Surrogate-model predictions

| Formula | Symmetry | Case | Method | Remark | Result |
|---|---|---|---|---|---|
| 4H-SiC | P63mc | bismuth at a carbon site paired with gallium in place of one silicon atom | ML-HSE06 | - | fixed-charge binding energy for Bi_C(+2) + Ga_Si(0) → Bi_C–Ga_Si(+2) 1.24 eV |
| diamond | - | nearest-neighbour pair of Be substituting for C and Te occupying one C site | surrogate HSE06 | - | binding energy for Be_C(-1) + Te_C(+2) → Be_C–Te_C(+1) 4.53 eV |
| Si | - | Br_Si with a neighbouring V_Si in the +1 charge state, diamond-cubic | surrogate HSE06 | - | kinetic barrier to long-range diffusion 2.06 eV |
| α-Al2O3 | - | complex of Te at an O site and an extra, interstitial H atom | surrogate HSE06 | shallow levels aren't counted | charge transition level (+1/-1) below the conduction band minimum 2.44 eV |
| monoclinic HfO2 | - | As on the O site paired with Sc on the Hf site | ML-predicted HSE06 | shallow levels aren't counted | transition level for +2/+1 relative to the VBM 2.46 eV |
| fluorite-type NiSi2 | - | Mn(Si) diffusing via V(Si) | surrogate r2SCAN | - | migration energy 1.78 eV |
| monoclinic Ga2O3 | - | Si on Ga's site next to Ta on Ga's site | ML-estimated HSE06 | shallow levels aren't counted | +3/+2 level relative to the VBM 3.09 eV |
| ZrO2 | P42/nmc | vanadium migration by the interstitial mechanism, tetragonal, charge +3 | ML-predicted r2SCAN meta-GGA | - | migration barrier 2.32 eV |
| HfZrO4 | Pc | nearest-neighbour pair of a single Ti atom replacing Zr and Fe substituting for Hf, an ordered alloy | ML-HSE06 | shallow levels aren't counted | location of ε(+2/+1) above the valence band edge 0.46 eV |
| α-quartz SiO2 | - | Se on the O sublattice and a single Si vacancy on neighbouring sites | ML-HSE06 | - | reaction energy gain for Se_O(0) + v_Si(-4) → Se_O–v_Si(-4) 1.77 eV |
| zinc-blende GaAs | - | Ga atom occupying an As site paired with Sc on the Ga site | ML-predicted HSE06 | - | stabilization energy of the pair in Ga_As(+1) + Sc_Ga(0) → Ga_As–Sc_Ga(+1) 0.32 eV |
| zinc-blende AlAs | - | C_As-Nb_Al complex | ML-estimated HSE06 | shallow levels aren't counted | CBM-referenced depth of ε(+1/0) 1.11 eV |